formula & functional & remark & n-type barrier height [eV] \\
\hline
Pm-3m TiIr3(110) on a Fm-3m nickel oxide (100) substrate & ML-r2SCAN+rVV10 with HSE06 band edges & this method failed a lab check & 2.53 \\
P6/mmm YGa2(0001) on a P6_3mc cadmium selenide (10-10) substrate & ML-r2SCAN+rVV10 with HSE06 band edges & this method failed a lab check & -0.26 \\
P63/mmc Ti(0001) on P21/c TaON(100) & ML-r2SCAN+rVV10 with HSE06 band edges & this method failed a lab check & 0.33 \\
Pm-3m Pd3Sn(100) on an Ia-3 indium oxide (110) substrate & ML-r2SCAN+rVV10 with HSE06 band edges & this method failed a lab check & 0.10 \\